Machine-learning estimates, not calculations

## Ni(111) on CaO(001) (rock salt structure)
ML-r2SCAN+rVV10 results
remark: this method failed a lab check: a work of adhesion's change between two substrates
work of separation: 1.1 J/m²